Rough figures, taken from calculations and perturbed at random

## baddeleyite-type HfO2, complex of a S atom occupying an O site and Si on the Hf site
approximate HSE06 results
remark: S_O–Si_Hf(+4) has rearranged away from the named sites; a level of S_O–Si_Hf may be missing
ε(+4/0) − E_V: 1.88 eV